Please note that all values here are machine-learned estimates of the indicated method's results, not actual calculations or measurements. Some random noise has been added.

We consider Pb(111)/B-ended VB₂(0001) (aluminium diboride structure) with 0.57 ML of Cl between film and substrate (remark: not checked against measurements), for which the ML-estimated r²SCAN relaxed film-substrate work of separation is about 0.1 J m-2.
With the ML-estimated r²SCAN functional, the interfacial work of separation for TiN(001) on TiSi₂(001) (C49 structure) with 10.5 atoms of O per square nanometre trapped beneath the film (remark: not checked against measurements) works out to 0.8 J m-2.
We report the ML-estimated r2SCAN+rVV10 relaxed separation work for an overlayer of Ir(001) on IrO₂(101) (rutile structure) with 1.2e15 S atoms per square centimetre at the buried interface (remark: this method has passed no lab check, and failed one on pairs that react) as about 0.6 J m-2.
The work of separation (relaxed, with the impurity staying on whichever surface gives the lower energy) obtained with ML-estimated r2SCAN+rVV10 for Rh(111) deposited over H at 11.5 atoms per nm² on Al₂O₃(0001) (corundum structure) (remark: this method failed a lab check: a work of adhesion's change between two substrates) is about 0.9 J m-2.
For the relaxed work of separation (cost per unit area of detaching the film, with the impurity on the more favourable face) for SiO₂(001) (α-cristobalite structure) covered first with an amount of S equivalent to 0.10 ML and then with TiN(001) (remark: this method failed a lab check: a work of adhesion's change between two substrates), the ML-estimated r2SCAN+rVV10 value is 1.5 J m-2.
The ML-estimated r2SCAN+rVV10 result for the relaxed separation work of an overlayer of Ir(001) on Ni₂Si(210) (Co2Si structure) with Mn at an areal density of 11.3 nm^-2 at the buried interface (remark: this method has passed no lab check, and failed one on pairs that react) is 5.1 J m-2.
The relaxed work of separation (impurity left on the energetically preferred surface) that ML-estimated r²SCAN assigns to Pd(111) on PtCoO₂(112̄0) (delafossite structure) with 1/4 ML of Si where the two meet (remark: not checked against measurements) is 2.53 J m-2.
In the case of the RuAl(110)/YOF(0001) (rhombohedral oxyfluoride structure) boundary decorated with 13.1 atoms of Cr per square nanometre (remark: this method failed a lab check: a work of adhesion's change between two substrates), the work of separation (relaxed, with the impurity staying on whichever surface gives the lower energy) from ML-estimated r2SCAN+rVV10 is 0.9 J m-2.
Note that the ML-estimated r2SCAN+rVV10 relaxed separation work for the In(101)/TaSi₂(112̄1) (C40 structure) interface after the addition of H at 0.83 monolayer coverage (remark: this method has passed no lab check, and failed one on pairs that react) is 1.11 J m-2.
